{"formula": "monoclinic Ag2 Hg1 Se4 Sn1", "sg": "P2₁/c, #14", "xc": "ML-DFT-r2SCAN", "shear modulus [GPa]": 11}